Estimates, from a fitted model

# ML-estimated Debye temperature [K]; ML-estimated volume per atom [Å³ per atom]
TaCoSi is 477 13.30
TaSe₁.₈S₀.₂ is 203 21.6
Bi₉Nd₅Zr₂ is 177 28.7
Ti₃Al₀.₃₅Ga₀.₆₅ is 451 16.64
LaNi₂P₀.₆₇Ge₁.₃₃ is 332 16.65
AgTmAs₂ is 247 19.81
Au0.59Pt0.41Te2 is 185 26.2
FeNbO3 is 459 11.11
RbFe2In2 is 187 25.0
Ho₀.₀₆Zr₀.₉₄ is 263 23.8
Be₃La₂C₆O₁₈ is 463 11.62
Co₂Ti₀.₉V₀.₁Si is 500 11.88
CrSeBr is 213 23.5
Cu₁₃Sr is 323 13.50
Ba0.85As11.4Ga0.6Ir4 is 302 19.08
Nb0.83Zr0.17 is 247 18.90